Estimates from a network trained on simulations for known or invented materials (not simulated directly):

When amorphous Si87Y13 oxynitride with 5% N is calculated with ML-r²SCAN (remark: a learned potential made the glass), the estimated energy gap including band tails is 4.26 eV.

We ran ML-r2SCAN+rVV10 on the Sb$_2$O$_3$(100) (valentinite type)–Mo(110) interface (remark: this method failed a lab check) and found that its work of interfacial separation per unit area is 1.00 J m-2.

When the (11$\bar{1}$) NiP$_2$O$_6$ surface (#14) is calculated with ML-r²SCAN, the ionization energy is 7.92 eV.

When CrAl$_6$ (#63) is calculated with ML-r²SCAN, the direction-averaged coefficient of linear thermal expansion (CLTE) at room temperature is 14.7 ppm/K.

When CrH$_{16}$N$_8$O$_2$I$_2$ (#156) is calculated with ML-r2SCAN+rVV10, the incompressibility is 18.9 GPa.

We ran ML-HSE on KAlO2 (P41212) and found that its optical permittivity ε$_{opt}$ is 2.49.

When interstitial H in Cu2GaAlTe4 (I-4) (in the growth that favours it most) is calculated with ML-r2SCAN+rVV10 with HSE06 band edges (remark: further charges may be stable), the E$_{form}$ (E$_F$ at midgap) is 1.69 eV.

We ran ML-r²SCAN on CaSc$_2$Se$_3$ (#164) and found that its G-modulus is 42.4 GPa.

When Co on c-BN(001) is calculated with ML-r²SCAN, the interfacial energy is 4.83 J m-2.

We ran ML-HSE06 with spin–orbit coupling on the In$_{0.5}$Ga$_{0.5}$As$_{0.3125}$P$_{0.6875}$/In$_{0.5}$Al$_{0.5}$As$_{0.375}$P$_{0.625}$ heterojunction, strained to ZnS$_{0.125}$Se$_{0.875}$ (001) (remark: this method failed a lab check) and found that its E$_c$(In$_{0.5}$Al$_{0.5}$As$_{0.375}$P$_{0.625}$) - E$_c$(In$_{0.5}$Ga$_{0.5}$As$_{0.3125}$P$_{0.6875}$) is 0.16 eV.

When Y5Ir2Te2 (Cmce) is calculated with ML-r2SCAN+rVV10, the G-modulus is 29.4 GPa.

When the sulfur–tungsten anti-site defect pair in WS (#227) (charge: 0) is calculated with ML-r²SCAN, the ΔE for site exchange of a nearby atom pair is 4.53 eV.

When a selenium vacancy in Cu$_4$TiSe$_4$ (#215) (under the most favorable growth conditions for the defect) is calculated with ML-r2SCAN+rVV10 with HSE06 band edges (remark: further charges may be stable), the E$_{form}$ (E$_F$ at midgap) is 2.97 eV.

When Zn(AsF6)F (P-1) (at 300 K) is calculated with ML-r²SCAN, the lattice thermal conductivity κ$_l$ in the absence of isotopic disorder is 1.30 W m⁻¹ K⁻¹.

When Ni$_4$PtSn (#191) is calculated with ML-r²SCAN, the estimated E$_g$ is 0.00 eV.

We ran ML-r2SCAN+rVV10 on a (111)-oriented surface of rubidium titanium iodide (Rb2TiI6) (Fm-3m) (from the bulk band edges) and found that its ionization energy is 5.75 eV.

We ran ML-r2SCAN+rVV10 with HSE06 band edges on an α-Ti$_3$AlC$_2$(0001) contact on hexagonal K$_3$As(0001) (remark: this method failed a lab check) and found that its n-type Schottky barrier height is 0.03 eV.

When Ba$_3$Ra$_3$Al$_2$In$_2$Sb$_8$ (#15) is calculated with ML-r2SCAN+rVV10, the effective mass (holes) is 0.57 m₀.

We ran ML-r2SCAN with HSE06 band edges on Gd on Mo's site in Gd2MoO6 (Pmn21) (remark: further charges may be stable) and found that its (−/0) CTL above the VBM is 1.38 eV.

When Al0.6875Ga0.3125As/GaAs on GaP(001) is calculated with ML-HSE06 with spin–orbit coupling (remark: this method failed a lab check), the E$_v$(Al$_{0.6875}$Ga$_{0.3125}$As) - E$_v$(GaAs) is -0.41 eV.

When a-Al$_{30}$Si$_{11.7}$O$_{38.5}$N$_{19.8}$ is calculated with an ML model of a learned potential, the dens. is 2.90 g/cm3.

When CsMgSbCl6 (P312) is calculated with ML-r2SCAN+rVV10, the electron effective mass m* is 1.84 m₀.

We ran ML-r²SCAN on Cs$_2$TiBi$_2$I$_6$O$_{21}$ (#9) (remark: without LO-TO splitting) and found that its top zone-centre optical mode is 836 1/cm.

When LiNb$_3$O$_8$ (#14) is calculated with ML-r²SCAN (remark: without LO-TO splitting), the top zone-centre optical mode is 913 1/cm.

When Ba$_3$RaSi$_4$O$_{12}$ (#33) is calculated with ML-r2SCAN+U and HSE06, the optical permittivity ε$_{opt}$ is 2.74.

When Ta$_3$Ag$_{13}$P$_2$Se$_{18}$ (#5) (T = 300 K) is calculated with ML-r2SCAN+rVV10, the lattice thermal conductivity κ$_l$ in the absence of isotopic disorder is 0.33 W m⁻¹ K⁻¹.

When the (100) Rh$_6$AuIn$_5$ surface (#65) is calculated with ML-r²SCAN, the work function is 4.64 eV.

We ran ML-r2SCAN on a learned potential's paths on vacancy-mediated carbon self-diffusion in C (#223) (path: the easiest) and found that its migration barrier E$_m$ is 2.08 eV.

When Rh$_2$ZrAl (#225) is calculated with ML-r²SCAN, the estimated E$_g$ is 0.00 eV.

When TiRh$_4$SnBi$_2$ (#139) is calculated with ML-r²SCAN, the estimated E$_g$ is 0.00 eV.

When NiB$_{12}$Ru$_4$Pt (#82) is calculated with ML-r²SCAN, the estimated E$_g$ is 0.00 eV.

We ran ML-r2SCAN+rVV10 on a film of SiO$_2$(100) [I$\bar{4}$2d] on monoclinic YTaO$_4$(010) (remark: this method failed a lab check) and found that its interface separation energy is 2.23 J m-2.